Crystal & Space group & Functional & Young's modulus E [GPa] \\
\hline
orthorhombic SrLa$_{3}$Mg$_{6}$Si$_{8}$ & Imm2 & ML-r2SCAN meta-GGA & 111 \\